F5InP (No. 74) by ML-r²SCAN -> hole density of states mass 4 m_e
ClF6Kr2Rb3 (No. 115) by ML-r2SCAN+rVV10 -> hole density of states mass 14 m_e
HgKO2Rb (No. 107) by ML-r²SCAN -> hole density of states mass 6 m_e
Al2AsGeK (No. 62) by ML-r2SCAN+rVV10 -> hole density of states mass 1.4 m_e
As2O7V (No. 2) by ML-r2SCAN+U -> hole density of states mass 9 m_e
F10Fr4Zn3 (No. 139) by ML-r²SCAN -> hole density of states mass 7 m_e
BiK3O4 (No. 13) by ML-r²SCAN -> hole density of states mass 13 m_e
F15Mn10O3 (No. 163) by ML-r2SCAN+U -> hole density of states mass 9 m_e
Br6CaCeRb (No. 163) by ML-r2SCAN+U+rVV10 -> hole density of states mass 26 m_e
GeN2Sr (No. 122) by ML-r²SCAN -> hole density of states mass 1.3 m_e
O18P4Sr3V2 (No. 2) by ML-r²SCAN -> hole density of states mass 8 m_e
AlInKTe4Tl (No. 125) by ML-r2SCAN+rVV10 -> hole density of states mass 1.5 m_e
Br2CsF (No. 123) by ML-r2SCAN+rVV10 -> hole density of states mass 5 m_e
FeN9Se3 (No. 9) by ML-r2SCAN+U -> hole density of states mass 7 m_e
CaGd2Te4 (No. 12) by ML-r2SCAN+rVV10 -> hole density of states mass 0.8 m_e
BrCs2HO (No. 11) by ML-r²SCAN -> hole density of states mass 13 m_e